Cu1 N3 Zr6 (space group Cmcm)
functional: ML-r2SCAN
ρ_0λ product: 22 ×10⁻¹⁶ Ω m²

Mo1 Ta1 Zn2 (space group P4/mmm)
functional: ML-r2SCAN
predicted band gap in the presence of spin-orbit coupling: 0.0 eV